Estimated by a model fitted to DFT

ML-predicted r2SCAN+rVV10 run on P6/mmm MgB2(0001)/C2/m TaTe2(20-1) junction finished: interface separation energy = 0.9 J/m2
ML-predicted r2SCAN+rVV10 run on I4/mcm Mo5Si3(100)/P2/c MgWO4(010) junction (remark: this method failed a lab check: work of separation) finished: interface separation energy = 1.1 J/m2
ML-predicted r2SCAN+rVV10 run on F-43m DyNiSb(110) on P21/c Sr2B2O5(001) finished: interface separation energy = 1 J/m2
ML-predicted r2SCAN+rVV10 run on Pm-3m SrMg(111)/Im-3m Na(100) junction finished: interface separation energy = 0.7 J/m2
ML-predicted r2SCAN+rVV10 run on I4/mmm In(101)/P-6m2 NbN(10-12) junction finished: interface separation energy = 2.6 J/m2
ML-predicted r2SCAN+rVV10 run on Pm-3m HoMg(100)/P63/mmc Li3As(0001) junction (remark: this method failed a lab check: work of separation) finished: interface separation energy = 1.1 J/m2
ML-predicted r2SCAN+rVV10 run on P63/mmc Tm(0001)/R-3 Mo3Te4(10-11) junction finished: interface separation energy = 2.5 J/m2
ML-predicted r2SCAN+rVV10 run on Ca(111) on HfO2(100) (polar orthorhombic hafnia structure) (remark: this method failed a lab check: a work of adhesion's change between two substrates) finished: work of interfacial separation per unit area = 1.7 J/m2
ML-predicted r2SCAN+rVV10 run on I41/amd Sn(110) on I-42d AgAlTe2(101) (remark: this method failed a lab check: work of separation) finished: interface separation energy = 0.7 J/m2
ML-predicted r2SCAN+rVV10 run on P63/mmc Ta2AlC(0001) on Cmcm VB(010) finished: interface separation energy = 6.2 J/m2
ML-predicted r2SCAN+rVV10 run on P63/mmc Zr(0001)/R-3m RbLaO2(10-14) junction (remark: this method failed a lab check: work of separation) finished: interface separation energy = 1.2 J/m2
ML-predicted r2SCAN+rVV10 run on I4/mmm NbGa3(101)/Fd-3m YNi2(110) junction finished: interface separation energy = 3.7 J/m2
ML-predicted r2SCAN+rVV10 run on Pnma YCrO3(100)/Fdd2 Au2O3(010) junction finished: interface separation energy = 2.6 J/m2
ML-predicted r2SCAN+rVV10 run on F-43m ZnS(110)/Pnma LaRhO3(100) junction finished: interface separation energy = 1.7 J/m2
ML-predicted r2SCAN+rVV10 run on Pnma SrNbO3(010)/P-6m2 WN(10-10) junction finished: interface separation energy = 2.8 J/m2
ML-predicted r2SCAN+rVV10 run on Fm-3m Li3Sb(100)/P21/c Ba3P14(010) junction finished: interface separation energy = 0.6 J/m2
ML-predicted r2SCAN+rVV10 run on R-3 La4Ti3O12(01-12)/Fm-3m KBr(100) junction finished: interface separation energy = 0.6 J/m2
ML-predicted r2SCAN+rVV10 run on Pm-3m HoTl(110)/P42/mnm CrO2(110) junction finished: interface separation energy = 3.6 J/m2
ML-predicted r2SCAN+rVV10 run on Cmcm TaB(010) on Pnma Pt3Ge2(100) finished: interface separation energy = 4.7 J/m2
ML-predicted r2SCAN+rVV10 run on F-43m AlSb(110) on I-42d CdGeAs2(101) finished: interface separation energy = 0.8 J/m2
ML-predicted r2SCAN+rVV10 run on I4/mmm TaNi2(112)/Fm-3m LaS(100) junction finished: interface separation energy = 2.3 J/m2
ML-predicted r2SCAN+rVV10 run on Pnma Ca3AsN(100)/Pm-3m SrTiO3(110) junction finished: interface separation energy = 0.8 J/m2
ML-predicted r2SCAN+rVV10 run on R-3 Zn2SiO4(11-20)/R-3 ZnTiO3(10-14) junction finished: interface separation energy = 1.5 J/m2
ML-predicted r2SCAN+rVV10 run on Fm-3m Co2FeAl(111) on I4/m Ga2Te5(100) (remark: this method failed a lab check: work of separation) finished: interface separation energy = 2.3 J/m2